Sr2CaMg2H10 (space group Aea2) by ML-r²SCAN → isotope-pure κ$_{ph}$ at room temperature, averaged over directions (BTE, r2SCAN) 4.8 W/(m K)
CoYSi$_{5}$B (space group Cmm2) by ML-r²SCAN, quasi-harmonic to first order → direction-averaged linear expansion coefficient α$_{L}$(300 K) computed with the r2SCAN functional 8.5 ppm/K
P6/mmm BaAg$_{5}$(10$\bar{1}$0) on top of P$\bar{3}$m1 Ba$_{5}$Nb$_{4}$O$_{15}$(0001) by ML-r²SCAN+rVV10 with HSE06 band edges (remark: this method failed a lab check) → n-type Schottky barrier 0.32 eV
amorphous silicon hafnium niobium oxynitride (Si$_{0.47}$Hf$_{0.36}$Nb$_{0.17}$O$_{0.298}$N$_{1.191}$) by ML-r²SCAN with HSE06's shift (remark: a learned potential made the glass; this method failed a lab check) → predicted Tauc optical gap 3.08 eV
lanthanum(111) on top of magnesium fluoride (110) by ML-r²SCAN+rVV10 (remark: this method failed a lab check) → interface separation energy 0.85 J/m2
SrSn0.25Ti0.75O3/AgSbO3 on SrSnO3(001) by an ML model of a dielectric-dependent hybrid with spin–orbit coupling (remark: this method failed a lab check) → valence band discontinuity ΔE$_{v}$ (positive if higher in SrSn$_{0.25}$Ti$_{0.75}$O$_{3}$) -0.59 eV
SnLiF$_{3}$ (space group P2$_{1}$/c) by ML-r²SCAN → valence-band hole effective mass 2.67 m₀
amorphous Mg47Ba29Al24 oxide by ML-r²SCAN+rVV10 (remark: a learned potential made the glass) → modulus of elasticity in tension 77 GPa
NaSbO3/AgSbO3 on K0.5Ag0.5TaO3(001) by an ML model of a dielectric-dependent hybrid with spin–orbit coupling (remark: this method failed a lab check) → valence band discontinuity ΔE$_{v}$ (positive if higher in NaSbO$_{3}$) -1.22 eV
bilayer of SiAs by ML-r²SCAN+rVV10 (remark: this method failed a lab check) → separation energy per unit area 0.257 J/m2
a-Si$_{0.79}$B$_{0.12}$Y$_{0.09}$O$_{x}$ by ML-r²SCAN with HSE06's shift (remark: a learned potential made the glass; this method failed a lab check) → predicted Tauc optical gap 6.94 eV
Ti2AlN on CdZnTe2(110) by ML-r²SCAN with HSE06 band edges (remark: this method failed a lab check) → n-type Schottky barrier 0.41 eV